Predictions of a model fitted to DFT for possibly hypothetical materials

crystal  space group  method  ΔH_f [eV per atom]
triclinic ordered AgHg0.125Cd0.375Zn1.5GaO4  #1  ML-r²SCANh  -1.42
rhombohedral Y6Sn3Te8S4  #166  ML-vdW-DF3-opt2  -1.30
monoclinic Ce(OH)2Cl  #11  ML-r²SCAN+U  -2.33
Rb9Ba3Zr2F23  R3m  ML-HSE06  -3.45